Machine-learning estimates, not calculations

With estimated HSE06, we obtain for a defect pair of an In-on-Zn substitution and the Be interstitial in B4 zinc monoxide an E$_{b}$ (positive if bound) for $\mathrm{In_{Zn}}$ (q = +1) + $\mathrm{Be_{i}}$ (q = +2) + 2 e⁻ -> ($\mathrm{In_{Zn}}$-$\mathrm{Be_{i}}$) (q = +1) of -0.57 eV.